formula & method & unrelaxed work of separation [J/m²] \\
\hline
monolayer ZrSe2 on CuZn(110) & ML-r2SCAN+rVV10 & 0.69 \\
Ni(100)/PbI$_{2}$ monolayer & ML-r2SCAN+rVV10 & 1.82 \\
Zn(10-10)/PbI$_{2}$ monolayer & ML-r2SCAN+rVV10 & 0.25 \\
Sn(100)/MoSi$_{2}$N$_{4}$ monolayer & ML-r2SCAN+rVV10 & 0.32 \\
As(0001)/PtS$_{2}$ monolayer & ML-r2SCAN+rVV10 & 0.28 \\
monolayer Bi2Se3 on Os(0001) & ML-r2SCAN+rVV10 & 2.55 \\
Cu(110)/GaS monolayer & ML-r2SCAN+rVV10 & 0.75 \\
monolayer GaSe on W(110) & ML-r2SCAN+rVV10 & 1.78 \\